Task: estimate the ML-r2SCAN result for V_Co^0 in FeCo5Ga2 in P4/mmm (in the cobalt-rich limit).
Answer: ΔEf 1.06 eV

Q: What does ML-r2SCAN give for V_O^0 in Fe6MoO12 in R-3 (in the oxygen-rich limit)?
A: The ΔEf is 3.11 eV.

Task: estimate the ML-r2SCAN result for V_La^0 in La2CuCdAs2O2 in Fm-3m (in the lanthanum-rich limit).
Answer: ΔEf 8.17 eV

Q: What does ML-r2SCAN give for V_Zn^0 in Hf2Zr2Zn3 in C2/m (in the zinc-rich limit)?
A: The ΔEf is 1.95 eV.

Q: What does ML-r2SCAN give for V_Ti^0 in Zr2Ti5Co2Zn in P4/mbm (in the titanium-rich limit)?
A: The ΔEf is 2.09 eV.

Task: estimate the ML-r2SCAN result for V_Se^0 in AgBiSe2 in R-3m (in the selenium-rich limit).
Answer: ΔEf 1.72 eV

Q: What does ML-r2SCAN give for V_Al^0 in TiAlMn in C2/c (in the aluminum-rich limit)?
A: The ΔEf is 2.32 eV.

Task: estimate the ML-r²SCAN+U result for V_O^0 in CdMnSnO4 in P4_122 (in the oxygen-rich limit).
Answer: ΔEf 3.90 eV

Task: estimate the ML-r2SCAN result for V_Au^0 in MgAu4Bi5 in C2/m (in the gold-rich limit).
Answer: ΔEf 0.49 eV

Q: What does ML-r2SCAN give for V_Ge^0 in Cu2GeS3 in Imm2 (in the germanium-rich limit)?
A: The ΔEf is 1.81 eV.

Task: estimate the ML-r2SCAN result for V_O^0 in K6Si10O23 in Amm2 (in the oxygen-rich limit).
Answer: ΔEf 5.20 eV

Task: estimate the ML-r2SCAN result for V_Ag^0 in Ba6Ag5Ga in Immm (in the silver-rich limit).
Answer: ΔEf 0.41 eV

Q: What does ML-r²SCAN+rVV10 give for V_Na^0 in NaYGeSe3 in P2_1/m (in the sodium-rich limit)?
A: The ΔEf is 2.72 eV.

Task: estimate the ML-HSE06 result for V_Se^0 in Mg2CdZnSe4 in I-42m (in the selenium-rich limit).
Answer: ΔEf 3.62 eV

Task: estimate the ML-r²SCAN+rVV10 result for V_Ag^0 in Ag3CuSb2 in I4_132 (in the silver-rich limit).
Answer: ΔEf 0.20 eV

Task: estimate the ML-r2SCAN result for V_Hf^0 in Sr3Hf2O7 in P4_2/mmc (in the hafnium-rich limit).
Answer: ΔEf 16.16 eV